Estimated by a model fitted to DFT

At the ML-predicted r2SCAN+rVV10 level, PtSe2(0001) grown on AlP(111)A (remark: this method failed a lab check: work of separation) shows an ideal work of separation (W_sep) of 0.7 J/m^2.